Estimates, from a fitted model

Each compound, then its ML-estimated bulk modulus [GPa]
Cs$_2$Tl$_3$FeC$_7$O$_{10}$, 26
Ni$_3$Ir, 230
HfBi$_2$S$_5$, 42
PrBr$_3$O$_9$, 37
KNi$_2$As$_2$, 40
Ba$_4$Mn$_3$S$_{10}$, 45
Eu$_3$Lu$_2$Zn$_3$Ag$_2$Sn$_5$, 56
Co$_2$Te$_4$O, 76
PrNdO$_3$, 140
K$_4$Ta$_6$O$_{17}$, 140
LaCo$_{0.12}$Ni$_{1.88}$As$_2$, 100
EuSc₂Al₄Se₁₀, 43
K$_7$P$_6$H$_2$BrO$_{22}$, 31
NdAl₁₂W, 100
Mo$_2$N$_2$O, 240
Ba$_3$Mo$_2$H$_2$O$_{10}$, 48